A fitted model's guesses for real and hypothetical materials (not calculations).

compound; theory; remark; electron injection barrier [eV]
amorphous Nd0.6Si0.4N1.13/3C-SiC heterojunction; ML-r2SCAN with hybrid band edges; "a learned potential made the glass; this method failed a lab check; 4f levels left out"; 1.47
amorphous SiTiO4/3C-SiC heterojunction; ML-r2SCAN with hybrid band edges; "a learned potential made the glass; this method failed a lab check"; 1.64
amorphous Hf0.7Lu0.3O1.85/GaN heterojunction; ML-r2SCAN with hybrid band edges; "a learned potential made the glass; this method failed a lab check"; 1.81
amorphous Ta0.7Al0.3O2.2/monolayer MoTe2 heterojunction; ML-r2SCAN with hybrid band edges; "a learned potential made the glass; this method failed a lab check"; 0.72